Machine-learning estimates, not calculations

{"compound": "wurtzite GaN", "space_group": "P63mc", "system": "C on N's site next to Y on Ga's site", "method": "ML-estimated DFT-HSE06", "remark": "shallow levels aren't counted", "(0/-1) CTL above the VBM [eV]": 1.4}
{"compound": "bixbyite Sc₂O₃", "system": "vacancy-mediated Y diffusion on the Sc sublattice, -3 charge state", "method": "ML-predicted DFT-r2SCAN", "migration barrier [eV]": 2.75}
{"compound": "ZrSiO4", "space_group": "I41/amd", "system": "Ge migration by the interstitial mechanism, zircon-type, charge +4", "method": "ML-predicted DFT-r2SCAN", "migration barrier [eV]": 1.14}
{"compound": "Si-I", "system": "pair made of an interstitial N atom and O at a substitutional site (Nᵢ–O(Si))", "method": "ML-estimated DFT-HSE06", "remark": "shallow levels aren't counted", "(+1/0) CTL above the VBM [eV]": 0.67}
{"compound": "ferroelectric orthorhombic HfO₂", "system": "pair made of Te replacing O and Al replacing Hf (Te(O)–Al(Hf))", "method": "ML-DFT-HSE06", "remark": "shallow levels aren't counted", "(-1/-3) CTL above the VBM [eV]": 5.94}
{"compound": "hafnon (HfSiO₄)", "system": "pair made of an O vacancy and Ga replacing Hf (V(O)–Ga(Hf))", "method": "estimated DFT-HSE06", "pair binding energy (positive means attraction) for neutral pair from neutral constituents [eV]": 3.56}
{"compound": "tungstenite (WS₂)", "space_group": "P6₃/mmc", "system": "pair made of an interstitial H atom and F replacing S (Hᵢ–F(S))", "method": "ML-estimated DFT-HSE06", "pair binding energy (positive means attraction) for neutral pair from neutral constituents [eV]": 1.37}
{"compound": "4H-SiC", "system": "pair made of an interstitial N atom and Cl replacing C (Nᵢ–Cl(C))", "method": "ML-predicted DFT-HSE06", "pair binding energy (positive means attraction) for Cl(C)•• + Nᵢ× -> (Cl(C)–Nᵢ)•• [eV]": 2}
{"compound": "bixbyite In₂O₃", "space_group": "Ia3̄", "system": "pair made of Si replacing In and C replacing In (Si(In)–C(In))", "method": "ML-predicted DFT-HSE06", "pair binding energy (positive means attraction) for C(In)•• + Si(In)• -> (C(In)–Si(In))••• [eV]": 0.82}
{"compound": "Si₂N₂O", "space_group": "Cmc2₁", "system": "pair made of interstitial N and S replacing O (Nᵢ–S(O))", "method": "ML-estimated DFT-HSE06", "pair binding energy (positive means attraction) for neutral pair from neutral constituents [eV]": 0.72}
{"compound": "alpha-Al₂O₃", "space_group": "R3̄c", "system": "aluminum divacancy (V(Al)–V(Al))", "method": "ML-predicted DFT-HSE06", "pair binding energy (positive means attraction) for Fermi energy at the conduction band edge [eV]": -2.18}
{"compound": "B4 ZnO", "system": "pair made of Hf replacing Zn and Cu replacing Zn (Hf(Zn)–Cu(Zn))", "method": "estimated DFT-HSE06", "pair binding energy (positive means attraction) for Cu(Zn)× + Hf(Zn)•• + e⁻ -> (Cu(Zn)–Hf(Zn))• [eV]": 0.81}
{"compound": "ZB InP", "system": "pair made of a P vacancy and Sr replacing In (V(P)–Sr(In))", "method": "ML-DFT-HSE06", "remark": "shallow levels aren't counted", "(+2/0) CTL above the VBM [eV]": 0.48}
{"compound": "beta-Ga2O3", "space_group": "C2/m", "system": "C on O's site next to interstitial Cu", "method": "surrogate DFT-HSE06", "pair binding energy (positive means attraction) for Fermi energy at the conduction band edge [eV]": 1.96}
{"compound": "zinc-blende SiGe", "space_group": "F-43m", "system": "Br on Ge's site next to Zr on Si's site, an ordered alloy", "method": "estimated DFT-HSE06", "pair binding energy (positive means attraction) for Fermi energy at mid-gap [eV]": 0.79}
{"compound": "C-type Y₂O₃", "system": "pair made of an Y vacancy and C replacing O (V(Y)–C(O))", "method": "ML-DFT-HSE06", "pair binding energy (positive means attraction) for C(O)••• + V(Y)′′′ -> (C(O)–V(Y))× [eV]": 4.7}
{"compound": "monoclinic ZrO₂", "space_group": "P2₁/c", "system": "pair made of an interstitial Na atom and Ta replacing Zr (Naᵢ–Ta(Zr))", "method": "ML-predicted DFT-HSE06", "pair binding energy (positive means attraction) for Ta(Zr)• + Naᵢ• -> (Ta(Zr)–Naᵢ)•• [eV]": -0.08}
{"compound": "ZnTe", "space_group": "F4̄3m", "system": "pair made of Ti replacing Zn and Nb replacing Zn (Ti(Zn)–Nb(Zn))", "method": "estimated DFT-HSE06", "pair binding energy (positive means attraction) for Nb(Zn)′ + Ti(Zn)× -> (Nb(Zn)–Ti(Zn))′ [eV]": 0.16}
{"compound": "wurtzite AlN", "system": "pair made of an interstitial Li atom and a N vacancy (Liᵢ–V(N))", "method": "surrogate DFT-HSE06", "remark": "shallow levels aren't counted", "(+4/+2) CTL above the VBM [eV]": 0.35}
{"compound": "zinc-blende CdTe", "space_group": "F-43m", "system": "F on Te's site next to interstitial H", "method": "ML-predicted DFT-HSE06", "pair binding energy (positive means attraction) for neutral pair from neutral constituents [eV]": 1.78}
{"compound": "β-Si₃N₄", "space_group": "P6₃/m", "system": "pair made of an interstitial Mn atom and a Si-on-N antisite defect (Mnᵢ–Si(N))", "method": "estimated DFT-HSE06", "pair binding energy (positive means attraction) for Si(N)• + Mnᵢ• -> (Si(N)–Mnᵢ)•• [eV]": 0.9}
{"compound": "rutile SnO2", "space_group": "P42/mnm", "system": "Si on O's site next to Zr on Sn's site", "method": "ML-DFT-HSE06", "remark": "shallow levels aren't counted", "(+6/+4) CTL above the VBM [eV]": 1.21}
{"compound": "rutile TiO₂", "system": "pair made of Zr replacing Ti and C replacing O (Zr(Ti)–C(O))", "method": "ML-predicted DFT-HSE06", "pair binding energy (positive means attraction) for neutral pair from neutral constituents [eV]": -0.13}
{"compound": "rhombohedral LaAlO₃", "space_group": "R3̄c", "system": "pair made of Si replacing Al and K replacing Al (Si(Al)–K(Al))", "method": "estimated DFT-HSE06", "pair binding energy (positive means attraction) for Fermi energy at the valence band edge [eV]": 0.18}
{"compound": "zinc-blende GaAs", "space_group": "F4̄3m", "system": "pair made of an interstitial vanadium atom and In replacing Ga", "method": "ML-estimated DFT-HSE06", "pair binding energy (positive means attraction) for In(Ga)× + vanadiumᵢ•• -> (In(Ga)–vanadiumᵢ)•• [eV]": 0.06}
{"compound": "HfZrO₄", "space_group": "Pc", "system": "pair made of an interstitial N atom and Na replacing Hf (Nᵢ–Na(Hf)), an ordered alloy", "method": "surrogate DFT-HSE06", "pair binding energy (positive means attraction) for Na(Hf)′′′ + Nᵢ•• -> (Na(Hf)–Nᵢ)′ [eV]": 1.97}
{"compound": "TiN", "space_group": "Fm-3m", "system": "Al migration by the vacancy mechanism, rock-salt, on N's site, paired with a vacancy of N", "method": "ML-predicted DFT-r2SCAN", "migration barrier [eV]": 4.02}
{"compound": "wurtzite BeO", "system": "Pᵢ diffusion, +1 charge state", "method": "estimated DFT-HSE06", "migration barrier [eV]": 1.58}
{"compound": "InGaAs2", "space_group": "P-4m2", "system": "Ag migration by the interstitial mechanism, ordered zinc-blende, charge +2", "method": "surrogate DFT-r2SCAN", "migration barrier [eV]": 0.58}
{"compound": "diamond-cubic Ge", "space_group": "Fd-3m", "system": "Si on Ge's site next to interstitial Cu", "method": "estimated DFT-HSE06", "pair binding energy (positive means attraction) for Si(Ge)× + Cuᵢ• -> (Si(Ge)–Cuᵢ)• [eV]": 0.04}
{"compound": "zinc-blende ZnS", "space_group": "F-43m", "system": "Li on Zn's site next to Sr on Zn's site", "method": "surrogate DFT-HSE06", "remark": "shallow levels aren't counted", "(0/-1) CTL above the VBM [eV]": 0.17}
{"compound": "garnet Y₃Al₅O₁₂", "system": "interstitial vanadium diffusion, +1 charge state", "method": "surrogate DFT-r2SCAN", "migration barrier [eV]": 0.97}